Compound	Space group	Functional	Static electronic birefringence
Na6LaSi2O3F11	I4mm	ML-r2SCAN shifted to the HSE06 gap	0.0187
Fe1 K2 O6 Se2	R-3m	ML-r2SCAN+U shifted to the HSE06 gap	0.138